Estimated by a model fitted to DFT

ML-r²SCAN+rVV10 predicts that a Sr (10-10) (P6_3/mmc)/Ti3B4 (001) (Immm) junction has a work of separation per unit area of 1.1 J/m^2.